Machine-learning estimates, not calculations

[surrogate HSE06 hybrid DFT] ZnTe [F-43m], Cl on Te's site next to Sb on Zn's site (remark: shallow levels aren't counted): transition level (0/2-) above E_v = 2.05 eV